The following values are all machine-learning estimates of the named functional's results, rather than calculations or measurements. Some random noise has been added.

We consider substitutional Re and interstitial S in adjacent positions in the Ge (Fd-3m) lattice, for which the estimated HSE06 defect-pair binding energy (all species neutral, positive for attraction) is about 1.5 eV.
In this work, the pair binding strength (energy by which the neutral pair lies below its separate neutral constituents) for a defect pair in silicon with Cu on a host lattice site next to substitutional Co on the Si site at the estimated HSE06 level is 0.4 eV.
The predicted total association energy (energy released when the vacancy and all dopants come together, all species neutral) for a vacancy whose nearest neighbours include one Al and three B in Ge, using estimated HSE06, is about 0.42 eV.
At the estimated HSE06 level, the pairwise binding energy for an extra vanadium atom between lattice sites in the first coordination shell of an extra Sc atom between lattice sites in silicon (remark: all defects neutral) is 1.1 eV.
At the estimated HSE06 level, the interstitial detachment energy (cost of moving the added interstitial far from the cluster, all species neutral) for the complex formed when interstitial Cu joins the Si4V cluster in Ge is 3.6 eV.
